# Output of a DFT surrogate

With ML-r²SCAN, we obtain for Va<sub>O</sub><sup>×</sup> in Ra<sub>2</sub>PbTiO<sub>6</sub> (radium lead titanium oxide) (space group Fm-3m, No. 225) (oxygen-rich environment) a defect formation energy of 2.0 eV.
Calculations on Va<sub>Yb</sub><sup>×</sup> in Yb<sub>3</sub>CeAs<sub>3</sub> (ytterbium cerium arsenide) (space group I4<sub>1</sub>/acd, No. 142) (ytterbium-rich environment) with ML-r2SCAN+rVV10 yield a defect formation energy of 2.8 eV.